## Tl2K2As4S7O7 [C2]
ML-r²SCAN results
remark: without LO-TO splitting
maximum zone-center phonon frequency (no LO-TO splitting): 879 1/cm